Machine-learning estimates, not calculations

We ran ML-predicted r2SCAN+rVV10 on a γ′-Cu3Al (100)/orthorhombic NiGe (011) junction and found that its work of interfacial separation is 2.5 J/m².

When P-3m1 PtSe2(0001) on I4/mmm TaNi2(112) is calculated with ML-predicted r2SCAN+rVV10, the work of interfacial separation is 2.2 J/m².

When a D0a TaNi3 (010)/cubic CdSe (110) junction is calculated with ML-predicted r2SCAN+rVV10 (remark: this method failed a lab check: work of separation), the work of interfacial separation is 2.2 J/m².

When a tetragonal CuAu (110)/orthorhombic Pb3O4 (110) junction is calculated with ML-predicted r2SCAN+rVV10 (remark: this method failed a lab check: work of separation), the work of interfacial separation is 1 J/m².

When a bcc Mo (100)/WC-type MoP (10-11) junction is calculated with ML-predicted r2SCAN+rVV10, the work of interfacial separation is 4.8 J/m².

When a cubic BaMoO3 (110)/perovskite CaSnO3 (100) junction is calculated with ML-predicted r2SCAN+rVV10 (remark: this method failed a lab check: work of separation), the work of interfacial separation is 3.1 J/m².

We ran ML-predicted r2SCAN+rVV10 on an orthorhombic Hf3AlN (010)/rhombohedral LaCuO3 (11-20) junction and found that its work of interfacial separation is 6.5 J/m².

When an orthorhombic ScGe2 (010)/cubic TiN (100) junction is calculated with ML-predicted r2SCAN+rVV10, the work of interfacial separation is 1.6 J/m².